Crystal	Symmetry	System	Method	Ionization potential (IP) [eV]
CoZn2PN4	I41/a	(114) surface, from the bulk band edges	ML-HSE	6.16